Values estimated by a neural network for known or invented materials (not calculations)

When ZrOSe (P2_13, no. 198) is calculated with ML-r2SCAN meta-GGA, the hole mass is 0.90 mₑ.